Neural-network predictions for materials that may not exist (not calculations):

## Tl2InGaF6 (space group R-3m)
ML-r2SCAN results
predicted min. direct gap: 3.18 eV